Estimated by a model fitted to DFT

Calculations on interstitial Hf diffusion in SiC (space group F-43m) (3C, charge +2) with estimated r2SCAN yield an activation energy for migration of 1.91 eV.
Calculations on Cu on the C site paired with a C vacancy, q = -2 in C (space group Fd-3m) (diamond-cubic) with ML-predicted r2SCAN yield a migration energy of 7.33 eV.
With estimated HSE06, we obtain for Br(O) diffusing via V(O) in the +3 charge state in SiO2 (α-quartz) an activation energy for migration of 3.71 eV.
With ML-DFT (r2SCAN), we obtain for vanadium migration by the interstitial mechanism in Si (space group Fd-3m) (diamond-cubic, charge +1) a migration barrier of 1.18 eV.
Calculations on interstitial tin diffusion in ZnSe (space group F-43m) (zinc-blende, charge +2) with ML-estimated HSE06 yield a migration barrier of 1.09 eV.
Calculations on the +2 state of Ag in interstitial configuration in polar orthorhombic HfO2 with surrogate r2SCAN yield a migration barrier of 1.75 eV.